Surrogate-model predictions

[ML-predicted HSE06] α-Al2O3 (R-3c), Se_O–Cl_i center: pair binding energy for neutral pair from neutral constituents (positive if bound) = 0.51 eV